Machine-learning estimates for known or invented materials (not first-principles results):

Calculations on La2 N2 Se2 Zr1 (space group I4/mmm) with ML-DFT (r2SCAN) yield an estimated direct band gap of 1.00 eV.